Properties predicted by machine learning for known or invented materials:

ML-r2SCAN with HSE06 band edges predicts that a substitutional nitrogen impurity at the oxygen site in BaGeTeO<sub>6</sub> [No. 188] (remark: further charges may be stable) has a transition level above valence band (0/-1) of 2.95 eV.

ML-r2SCAN+rVV10 gives amorphous Ba<sub>0.44</sub>Si<sub>0.29</sub>P<sub>0.27</sub>O<sub>1.7</sub> (remark: a learned potential made the glass) a Young's modulus of 44.8 GPa.

ML-r²SCAN gives Zn(SH)2·H2S [P21/m] an estimated band gap of 3.89 eV.

ML-r²SCAN predicts that the (001) surface plane of Sn<sub>2</sub>InBa [No. 62] has a work function of 3.47 eV.

ML-r²SCAN gives Ca and Cu on each other's sites in Ca2CuO3 [Immm] (charge: 0) an energy to exchange two nearby atoms of 3.50 eV.

ML-r2SCAN+rVV10 with HSE06 band edges predicts that rock-salt NbN(100) on a BaZn<sub>2</sub>P<sub>2</sub>(10-11) (P-3m1) substrate (remark: this method failed a lab check) has an electron barrier of 0.19 eV.

ML-r²SCAN gives Th<sub>3</sub>CeO<sub>8</sub> [No. 166] an energy of formation of -3.92 eV/atom.

ML-r²SCAN predicts that Ga<sub>5</sub>CuNiLa [No. 44] has an energy of formation of -0.47 eV/atom.

ML-r²SCAN gives PrSi<sub>6</sub> [No. 63] a bulk modulus of 91 GPa.

ML-HSE gives Ta<sub>3</sub>Li<sub>4</sub>AsO<sub>12</sub> [No. 146] an electronic permittivity of 4.34.

ML-r2SCAN+rVV10 gives the (110) C7H5AgN2 surface [#14] an ionization energy of 5.39 eV.

ML-r2SCAN+rVV10 with HSE06 band edges predicts that ML MoTe<sub>2</sub> on a Cu<sub>3</sub>Au(111) electrode (remark: this method failed a lab check) has an electron barrier of 0.54 eV.

ML-r²SCAN gives the (010) surface plane of Cr<sub>2</sub>TbKO<sub>8</sub> [No. 19] a surface energy of 0.35 J/m2.

ML-r2SCAN+rVV10 with HSE06 band edges gives ML SnO on a 1T-TaSe<sub>2</sub> electrode (remark: this method failed a lab check) an electron barrier of 2.66 eV.

ML-r2SCAN+rVV10 gives monolayer ZrSe2 on Fe(110) a unrelaxed work of separation of 1.62 J/m².

ML-r2SCAN+rVV10 predicts that CuC<sub>4</sub>H<sub>4</sub>O<sub>4</sub>·H<sub>2</sub>O [No. 31] has an estimated band gap of 1.66 eV.

ML-r2SCAN with HSE06 band edges predicts that a substitutional nitrogen impurity at the oxygen site in RuAl<sub>31</sub>O<sub>48</sub> [No. 146] (remark: further charges may be stable) has a transition level above valence band (0/-1) of 1.67 eV.

ML-r²SCAN gives amorphous Si66Al34 oxynitride with 13% N (remark: a learned potential made the glass) a static dielectric constant of 5.61.

an ML model of the study of adsorption in HSE06+D4 (starting from r2SCAN's structures) gives the (131) surface plane of Ni<sub>2</sub>Mg<sub>3</sub>P<sub>3</sub> [No. 63] an adsorption energy of Cl by HSE06+D4 of -1.67 eV.

ML-r2SCAN with HSE06 band edges gives a substitutional lithium impurity at the calcium site in Ca<sub>2</sub>SrO<sub>3</sub> [No. 164] (remark: further charges may be stable) a transition level above valence band (+1/0) of 0.50 eV.

ML-r2SCAN+rVV10 gives amorphous C83Ta17 oxide (remark: a learned potential made the glass) a Young's modulus of 49.0 GPa.

ML-r2SCAN+rVV10 with HSE06 band edges gives Nb<sub>2</sub>C(100) on a hexagonal BN(0001) substrate (remark: this method failed a lab check) an electron barrier of 1.58 eV.

ML-r2SCAN+rVV10 gives K4Li4Sn4TeSe7 [P31m] a bulk modulus of 28.0 GPa.

ML-r2SCAN+rVV10 predicts that the interface between Ni(001) and Sc-terminated ScB<sub>2</sub>(11−21) (remark: this method failed a lab check) has a work of separation of 3.34 J/m².